Estimated by a model fitted to DFT

formula	system	method	binding energy of the complex formed via Ta_Hf(-1) + Cu_i(-1) → Ta_Hf–Cu_i(-2) [eV]
monoclinic HfO2	Ta on Hf's site next to interstitial Cu	estimated HSE06	0.28